Estimated by a model fitted to DFT

AlB2-type YSi₂(11-20)/zircon-type CaCrO₄(100) by ML-estimated r²SCAN+rVV10 (remark: this method failed a lab check: work of separation) => work of separation per unit area 1.1 J m⁻²
fcc Ag(111)/orthorhombic BaGeO₃(001) by ML-estimated r²SCAN+rVV10 (remark: this method failed a lab check: work of separation) => work of separation per unit area 0.58 J m⁻²
Pm-3m TiIr3(111) on Fd-3m YIr2(111) by ML-estimated r²SCAN+rVV10 => work of separation per unit area 4.6 J m⁻²
Fd-3m HfMo2(100) on Fd-3m LaRu2(100) by ML-estimated r²SCAN+rVV10 => work of separation per unit area 5.45 J m⁻²
Sb(0001) on K-ended KMgF3(001) (cubic perovskite structure) by ML-estimated r²SCAN+rVV10 (remark: this method failed a lab check: a work of adhesion's change between two substrates) => interface separation energy 0.19 J m⁻²
Ba(110)/ZrC(110) (rock salt structure) stack by ML-estimated r²SCAN+rVV10 (remark: this method has passed no lab check, and failed one on pairs that react) => interface separation energy 2.04 J m⁻²
Pm-3m BaNbO3(100) on Pmmm KAuO2(010) by ML-estimated r²SCAN+rVV10 (remark: this method failed a lab check: work of separation) => work of separation per unit area 0.71 J m⁻²
rhombohedral Y₂C(0001)/cubic PdCu₃(100) by ML-estimated r²SCAN+rVV10 => work of separation per unit area 3.31 J m⁻²
hexagonal Co(10-10)/cubic Sc₃InN(110) by ML-estimated r²SCAN+rVV10 => work of separation per unit area 2.97 J m⁻²
Fd-3m NdMg2(111) on 6H SiC(0001)B by ML-estimated r²SCAN+rVV10 (remark: this method failed a lab check: work of separation) => work of separation per unit area 3.83 J m⁻²
Fm-3m PbSe(100) on P212121 Ag2SiO3(001) by ML-estimated r²SCAN+rVV10 => work of separation per unit area 1.21 J m⁻²
Pm-3n V3Si(110) on P6/mmm YSi2(10-10) by ML-estimated r²SCAN+rVV10 => work of separation per unit area 4.85 J m⁻²
Pm-3m Pd3Sn(111) on I41/amd Sn(101) by ML-estimated r²SCAN+rVV10 => work of separation per unit area 2.14 J m⁻²
orthorhombic AuSn₄(010)/cubic ZrC(100) by ML-estimated r²SCAN+rVV10 => work of separation per unit area 1.77 J m⁻²
cubic HfO₂(111)/cubic KCl(110) by ML-estimated r²SCAN+rVV10 => work of separation per unit area 0.48 J m⁻²
cubic Ni₃Ge(110)/fcc Cu(111) by ML-estimated r²SCAN+rVV10 => work of separation per unit area 3.69 J m⁻²